Machine-learning estimates for real and hypothetical materials:

formula & space group & theory & hole effective mass [m₀] \\
\hline
Ba2PdUS6 & C2/m & ML-r²SCAN & 1.84 \\
Co(NH$_3$)$_3$(CN)$_3$ & No. 148 & ML-r2SCAN+rVV10 & 8.4 \\
BeClHgSe & No. 55 & ML-r²SCAN & 0.79 \\
AgBaLiSe$_4$U & No. 33 & ML-r2SCAN+rVV10 & 1.96 \\